Machine-learning estimates, not calculations

| crystal | symmetry | system | theory | remark | result |
|---|---|---|---|---|---|
| alpha-quartz GeO2 | P3121 | H_i interstitial beside Li replacing a Ge atom | surrogate HSE06 | - | binding energy associated with Li_Ge(-2) + H_i(+1) → Li_Ge–H_i(-1) 2.96 eV |
| β-Si3N4 | - | Fe_Si-S_N pair | ML-predicted HSE06 | shallow levels aren't counted | ε(-1/-3) measured down from the conduction band edge 0.19 eV |
| ZrSiO4 | I41/amd | La migration by the interstitial mechanism, zircon-type, charge +3 | ML-estimated r2SCAN | - | kinetic barrier to long-range diffusion 1.58 eV |
| zinc-blende GaSb | F-43m | Ta on Ga's site next to interstitial Na | surrogate HSE06 | - | binding energy (positive if they attract) (between neutral defects) 0.14 eV |
| o-HfO2 | Pca21 | substitutional Lu on the Hf site next to the W_Hf substitutional defect | ML-HSE06 | - | binding energy (positive if they attract) (Lu_Hf(-1) + W_Hf(+2) → Lu_Hf–W_Hf(+1)) 0.47 eV |
| 4H-SiC | P63mc | F on C's site next to interstitial Be | estimated HSE06 | shallow levels aren't counted | transition level below conduction band (+3/+2) 1.96 eV |
| β-Ga2O3 | - | interstitial Cd, q = +2 | estimated HSE06 | - | migration enthalpy 0.63 eV |
| alpha-Al2O3 | - | Be_i defect in the first coordination shell of Sn occupying one Al site | ML-estimated HSE06 | - | fixed-charge binding energy (q = +1) 2.21 eV |
| crystalline InGaZnO4, with Ga and Zn ordered in rows | - | Al on In's site next to As on O's site | ML-HSE06 | - | neutral-state association energy 0.43 eV |
| InGaAs2 | P-4m2 | Sn in interstitial configuration with charge 0, ordered zinc-blende | ML-predicted HSE06 | - | kinetic barrier to long-range diffusion 0.59 eV |
| rutile SnO2 | P42/mnm | beryllium in place of one tin atom paired with carbon substituting for oxygen | ML-HSE06 | shallow levels aren't counted | transition level below conduction band (+2/0) 0.31 eV |
| wurtzite ZnO | - | In on Zn's site next to interstitial O | estimated HSE06 | shallow levels aren't counted | charge transition level (+1/0) below the conduction band minimum 0.1 eV |
| α-CaF2 | - | N on F's site next to Si on Ca's site | ML-estimated HSE06 | - | fixed-charge binding energy for N_F(+2) + Si_Ca(+2) → N_F–Si_Ca(+4) 0.52 eV |
| SnO | - | Pd_i in charge state 0, tetragonal | ML-predicted r2SCAN | - | migration barrier 0.7 eV |
| monoclinic ZrO2 | - | Be_Zr substitution next to substitutional Hf on the Zr sublattice | ML-HSE06 | - | binding energy (positive if they attract) (between neutral defects) 0.09 eV |
| wurtzite GaN | P63mc | substitutional Zr on the Ga sublattice beside a Cd_Ga substitution | surrogate HSE06 | - | binding energy at E_F = the conduction band's bottom 0.57 eV |
| silicon | - | Te-on-Si substitution immediately neighbouring a single Pd atom replacing Si | ML-predicted HSE06 | shallow levels aren't counted | thermodynamic +1/0 level above the valence band 0.69 eV |
| molybdenite (MoS2) | P63/mmc | complex of F substituting for S and one Cl atom in place of a host S atom at nearest-neighbour separation | ML-HSE06 | shallow levels aren't counted | ε(+2/+1) referenced to the valence band edge 0.22 eV |
| zinc-blende AlAs | F-43m | C on As's site next to Ta on Al's site | surrogate HSE06 | - | binding energy (positive if they attract) (Fermi level at the valence band's top) 0.88 eV |
| bulk hexagonal BN | - | Sc_B-Ti_B pair | ML-estimated HSE06 | - | binding energy for Sc_B(0) + Ti_B(0) → Sc_B–Ti_B(0) 0.55 eV |
| BeO | P63mc | In interstitial in charge state +3, wurtzite | ML-estimated r2SCAN | - | migration barrier 1.72 eV |
| quartz (SiO2) | P3221 | Na substituting for Si in the first coordination shell of one C atom in place of a host O atom | surrogate HSE06 | shallow levels aren't counted | transition level below conduction band (-1/-2) 2.02 eV |
| anatase TiO2 | I41/amd | complex of Y occupying one Ti site and the Ca-on-Ti substitution at nearest-neighbour separation | ML-predicted HSE06 | shallow levels aren't counted | +1/0 thermodynamic level (from VBM) 0.96 eV |
| ceria (CeO2) | - | F atom occupying an O site next to F on the O site | ML-estimated HSE06 | - | defect-pair binding energy for F_O(+1) + F_O(+1) → F_O–F_O(+2) -0.08 eV |
| C | Fd-3m | O on C's site next to Pt on C's site | ML-estimated HSE06 | - | binding energy for O_C(-1) + Pt_C(-1) → O_C–Pt_C(-2) 4.38 eV |
| cuprite Cu2O | - | Ga on the Cu site beside C replacing an O atom | estimated HSE06 | shallow levels aren't counted | ε(0/-1) − E_V 1.96 eV |
| bulk 2H-WSe2 | - | Re substituting for W as a nearest neighbour of one B atom in place of a host W atom | ML-predicted HSE06 | - | binding energy (positive if they attract) (B_W(-2) + Re_W(0) → B_W–Re_W(-2)) 0.97 eV |
| CdTe | F-43m | vanadium migration by the interstitial mechanism, zinc-blende, charge 0 | ML-predicted r²SCAN | - | migration barrier 0.77 eV |
| zinc-blende SiGe | F-43m | substitutional magnesium on the silicon sublattice next to a F_i interstitial, an ordered alloy | ML-predicted HSE06 | shallow levels aren't counted | -1/-3 ionization level above the VBM 1.07 eV |
| Au | - | O_Au + V_Au complex, fcc | ML-r2SCAN | - | migration barrier 0.54 eV |
| bixbyite Y2O3 | - | -1 state of Cu(i) | ML-HSE06 | - | kinetic barrier to long-range diffusion 0.98 eV |
| HfZrO4 | Pc | nearest-neighbor pair of Mg on the Hf site and Hf at a Zr site, an ordered alloy | estimated HSE06 | - | equilibrium binding energy at the conduction band's bottom -0.2 eV |